Calculated results with some random noise added

With approximate DFT-HSE06, we obtain for the Mg_Ga–Al_Ga complex in β-Ga₂O₃ in No. 12 an E_bind for Al_Ga⁰ + Mg_Ga⁺ → (Al_Ga–Mg_Ga)⁺ (isolated defects minus complex) of 0.33 eV. Calculations on N on O's site next to Ti on Hf's site in HfO2 in Pca21 with approximate DFT-HSE06 yield an E_bind for N_O⁻ + Ti_Hf⁰ → (N_O–Ti_Hf)⁻ (isolated defects minus complex) of 0.05 eV. With approximate DFT-HSE06, we obtain for the P_C–F_C complex in 4H-SiC an E_bind for F_C⁰ + P_C⁺ → (F_C–P_C)⁺ (isolated defects minus complex) of 0.99 eV.